# Neural-network predictions for materials that may not exist

## monoclinic C5H4NBr3 [C2/m]
ML-r2SCAN+rVV10 results
hole eff. mass: 4.0 m_0

## stack with a mixed oxide of cerium (50%) and yttrium (50%) between amorphous SiO2 and amorphous HfO2 at a coverage of 3.6×10¹⁴ cations/cm²
ML-DFT-r2SCAN results
remark: a learned potential made the glass; this method failed a lab check; the HfO2 is largely crystalline
Vth change: -0.450 V

## monoclinic Cd2Br3F [Pm]
ML-r2SCAN+rVV10 results
heat of formation: -1.40 eV/atom

## orthorhombic GeSe2S4 [Pbam], (010) surface, from the bulk band edges
ML-DFT-HSE06 results
E_vac − E_VBM: 6.21 eV

## tetragonal calcium molybdate [I41/a], Ca vacancy diffusion, ion charge: 2, path: the easiest
ML-HSE06 on a learned potential's paths results
diffusion barrier: 1.90 eV

## LiMn2O3 [P-1], at 300 K
ML-r2SCAN+U results
isotopically pure lattice thermal conductivity: 6.4 W m⁻¹ K⁻¹

## nickel, isolated Cr impurity
ML-DFT-r2SCAN results
heat of solution with respect to the pure elemental solute: 0.06 eV

## monoclinic CuNb3O8 [P21/c], W at the Nb position
ML-DFT-HSE06 results
remark: further charges may be stable
(0/1+) defect level above the top of the valence band: 1.26 eV

## amorphous HfSiO4 covered by ZrTi
ML-DFT-r2SCAN results
remark: a learned potential made the glass; this method failed a lab check
effective work function: 3.94 eV

## amorphous Si0.62La0.27Mg0.11O1.009N0.497
ML-DFT-HSE06 results
remark: a learned potential made the glass
predicted energy gap including band tails: 4.33 eV

## InGa2RhO6 [P4/mmm], (001) surface
ML-r2SCAN+U results
E_vac − E_VBM: 5.78 eV

## tetragonal YMg6AlSe8S [P4/mmm]
ML-r2SCAN+rVV10 results
shear modulus G: 47.0 GPa